Crystal  Method  Remark  Result
37.9La2O3–53.8HfO2–8.3PbO glass (mol%)  ML-DFT (r2SCAN)  a learned potential made the glass  static dielectric constant 23.5
film of Ag (111) on MgTiO3 (10−14) (ilmenite structure)  ML-r2SCAN+rVV10  this method failed a lab check  work of separation 0.69 J/m²